README: all listed values are machine-learned estimates of what the stated method would give and should not be cited as calculations or measurements. Some random noise has been added.

Evaluating the segregation energy (final minus initial energy as the dopant leaves the semiconductor interior for the best interface site) for one C atom in place of a host Si atom at the interface that Si(001) forms with Zn (hcp) (remark: an idealized interface) with surrogate DFT (r2SCAN) gives -0.7 eV.
Modelling the Ti_i defect at the boundary between Si(110) and a film of Sb (remark: an idealized interface) with surrogate DFT (r2SCAN), one finds that the segregation energy (final minus initial energy as the dopant leaves the semiconductor interior for the best interface site) is -0.2 eV.
Surrogate DFT (r2SCAN) | interstitial Ta located at the Ge(110)/ZrSi (FeB type) boundary (remark: an idealized interface) | segregation energy (minimum dopant energy over interface sites minus its energy within the semiconductor) | -3.8 eV
Within surrogate DFT (r2SCAN), the segregation energy (minimum dopant energy over interface sites minus its energy within the semiconductor) for the H_i defect at the plane of contact between HfH2 and Si(111) (remark: an idealized interface) comes to about -1.2 eV.
According to surrogate DFT (r2SCAN), the segregation energy per atom (most stable interface position minus a position inside the semiconductor) for Ni at an interstitial site at the CoSi (FeSi type)/Si(110) interface (remark: an idealized interface) equals about -1.99 eV.
In the case of one N atom in place of a host Si atom at the interface of SiGe3(001) with an overlayer of a-Dy0.6Hf0.4O1.7 (remark: an idealized interface; a learned potential made the glass), the segregation energy from surrogate DFT (r2SCAN) is -2.72 eV.
The surrogate DFT (r2SCAN) data give the segregation energy (final minus initial energy as the dopant leaves the semiconductor interior for the best interface site) for an extra Cr atom between lattice sites at the interface between YZn and Si(001) (remark: an idealized interface) as -2.15 eV.
The surrogate DFT (r2SCAN) value of the segregation energy per atom (most stable interface position minus a position inside the semiconductor) for the Yb (fcc)/Si(110) interface with substitutional Zn (remark: an idealized interface) is about -2.12 eV.
Result for an interface between Ga (α-gallium) and Si(110) containing the P_Si substitutional defect (remark: an idealized interface), surrogate DFT (r2SCAN) level, minimum segregation energy (interface minus semiconductor interior, at the most favourable site): -0.73 eV.
Estimated best-site segregation energy for an extra N atom between lattice sites at the boundary between Ge(111) and a film of C49-TiSi2 (remark: an idealized interface) (surrogate DFT (r2SCAN)): about -2.8 eV.
The entry for the Sb_Si substitutional defect placed at the Li-on-Si(111) interface (remark: an idealized interface) records the surrogate DFT (r2SCAN) dopant segregation energy (positive if the dopant prefers the semiconductor interior to every interface site) as about -1.7 eV.
Surrogate DFT (r2SCAN) predicts the best-site segregation energy for an interface between Lu3Si5 (AlB2 type with ordered vacancies) and Ge(110) containing the Pd_i defect (remark: an idealized interface) to be about -2.1 eV.
Entry for an interface between Mo3Si and Ge(111) containing a substitutional Te atom (remark: an idealized interface): surrogate DFT (r2SCAN) segregation energy (energy change on moving the dopant from inside the semiconductor to its most stable interface site) = -2.0 eV.
